* Mo8Si15S in P4mm: ML-DFT-r2SCAN bulk modulus K 213 GPa